Machine-learning estimates, not calculations

{"formula": "C2/m CuAl(10-1) on Pmmn TaNi3(001)", "xc": "ML-estimated r²SCAN+rVV10", "work of separation (WoS) [J/m^2]": 4.07}
{"formula": "sodium(111) grown on ceria(111)", "xc": "ML-estimated r²SCAN+rVV10", "remark": "this method failed a lab check: work of separation", "work of separation (WoS) [J/m^2]": 1.17}
{"formula": "copper diselenide (010) grown on lead selenide (100)", "xc": "ML-estimated r²SCAN+rVV10", "remark": "this method failed a lab check: work of separation", "work of separation (WoS) [J/m^2]": 0.41}
{"formula": "CaPtO3(011) grown on strontium selenide (100)", "xc": "ML-estimated r²SCAN+rVV10", "work of separation (WoS) [J/m^2]": 1.18}
{"formula": "iron monostannide (10-10) grown on titanium dioxide (100) (P42/mnm)", "xc": "ML-estimated r²SCAN+rVV10", "remark": "this method failed a lab check: work of separation", "work of separation (WoS) [J/m^2]": 0.9}
{"formula": "molybdenum diphosphide (111) grown on Cu3Sn(021)", "xc": "ML-estimated r²SCAN+rVV10", "work of separation (WoS) [J/m^2]": 1.91}
{"formula": "AuSn(0001) grown on ε-GaSe(0001)", "xc": "ML-estimated r²SCAN+rVV10", "remark": "this method failed a lab check: work of separation", "work of separation (WoS) [J/m^2]": 0.42}
{"formula": "copper(II) sulfide (0001) grown on PtCoO2(01-12)", "xc": "ML-estimated r²SCAN+rVV10", "work of separation (WoS) [J/m^2]": 1.1}
{"formula": "R-3m NaYS2(10-14) on Fm-3m LiCl(100)", "xc": "ML-estimated r²SCAN+rVV10", "work of separation (WoS) [J/m^2]": 0.37}
{"formula": "dicobalt boride (101) grown on strontium fluoride (110)", "xc": "ML-estimated r²SCAN+rVV10", "remark": "this method failed a lab check: work of separation", "work of separation (WoS) [J/m^2]": 0.79}
{"formula": "Ti5Se4(110) grown on YGe(111)", "xc": "ML-estimated r²SCAN+rVV10", "work of separation (WoS) [J/m^2]": 1.08}
{"formula": "Pd3Sn(110) grown on SiGe(110)", "xc": "ML-estimated r²SCAN+rVV10", "remark": "this method failed a lab check: work of separation", "work of separation (WoS) [J/m^2]": 3.05}
{"formula": "P4/mmm MnAl(001) on P63/mmc Pt2Si3(10-10)", "xc": "ML-estimated r²SCAN+rVV10", "work of separation (WoS) [J/m^2]": 3.05}
{"formula": "boron arsenide (110) grown on VFeSb(110)", "xc": "ML-estimated r²SCAN+rVV10", "work of separation (WoS) [J/m^2]": 2.24}
{"formula": "zinc tin arsenide (110) grown on tetragonal barium titanate (100)", "xc": "ML-estimated r²SCAN+rVV10", "work of separation (WoS) [J/m^2]": 0.65}
{"formula": "hexagonal lanthanum(0001) grown on CaZn2As2(0001)", "xc": "ML-estimated r²SCAN+rVV10", "remark": "this method failed a lab check: work of separation", "work of separation (WoS) [J/m^2]": 2.04}
{"formula": "P-3m1 Zr5Te6(11-20) on P-3m1 Nd2O2S(0001)", "xc": "ML-estimated r²SCAN+rVV10", "remark": "this method failed a lab check: work of separation", "work of separation (WoS) [J/m^2]": 1.11}
{"formula": "P63/mmc RhTe(10-10) on Pm-3m HoRh(110)", "xc": "ML-estimated r²SCAN+rVV10", "work of separation (WoS) [J/m^2]": 2.23}
{"formula": "Sc3InN(100) grown on neodymium antimonide (100)", "xc": "ML-estimated r²SCAN+rVV10", "work of separation (WoS) [J/m^2]": 2.05}
{"formula": "ScRh3(100) grown on potassium iodide (100)", "xc": "ML-estimated r²SCAN+rVV10", "remark": "this method failed a lab check: work of separation", "work of separation (WoS) [J/m^2]": 0.78}
{"formula": "aluminum diboride (10-11) grown on rhombohedral germanium telluride (11-20)", "xc": "ML-estimated r²SCAN+rVV10", "remark": "this method failed a lab check: work of separation", "work of separation (WoS) [J/m^2]": 0.9}
{"formula": "Fm-3m InTe(111) on I4/mmm TiAl3(112)", "xc": "ML-estimated r²SCAN+rVV10", "work of separation (WoS) [J/m^2]": 1.27}
{"formula": "ruthenium diphosphide (010) grown on tetragonal germanium dioxide (101)", "xc": "ML-estimated r²SCAN+rVV10", "work of separation (WoS) [J/m^2]": 1.98}
{"formula": "TaRu(101) grown on pentatantalum trisilicide (110)", "xc": "ML-estimated r²SCAN+rVV10", "work of separation (WoS) [J/m^2]": 4.51}
{"formula": "zirconium trialuminide (001) grown on calcium sulfide (100)", "xc": "ML-estimated r²SCAN+rVV10", "remark": "this method failed a lab check: work of separation", "work of separation (WoS) [J/m^2]": 1.29}
{"formula": "bcc tungsten(110) grown on chromium dioxide (110)", "xc": "ML-estimated r²SCAN+rVV10", "work of separation (WoS) [J/m^2]": 2.77}
{"formula": "zirconium(0001) grown on ScPt(111)", "xc": "ML-estimated r²SCAN+rVV10", "work of separation (WoS) [J/m^2]": 3.53}
{"formula": "Nb(110) on N-ended Ta2N(11−21) (ε-Fe2N structure)", "xc": "ML-estimated r²SCAN+rVV10", "remark": "this method has passed no lab check, and failed one on pairs that react", "interfacial cleavage energy [J/m^2]": 3.83}
{"formula": "P4/nmm SnO(001) on I41/a CaWO4(001)", "xc": "ML-estimated r²SCAN+rVV10", "work of separation (WoS) [J/m^2]": 0.45}
{"formula": "ditungsten carbide (010) grown on Sr3BiN(110)", "xc": "ML-estimated r²SCAN+rVV10", "remark": "this method failed a lab check: work of separation", "work of separation (WoS) [J/m^2]": 2.05}
{"formula": "magnesium(0001) grown on cesium lead chloride (100)", "xc": "ML-estimated r²SCAN+rVV10", "remark": "this method failed a lab check: work of separation", "work of separation (WoS) [J/m^2]": 0.36}
{"formula": "TaRu(101) grown on YCu5(0001)", "xc": "ML-estimated r²SCAN+rVV10", "work of separation (WoS) [J/m^2]": 3.82}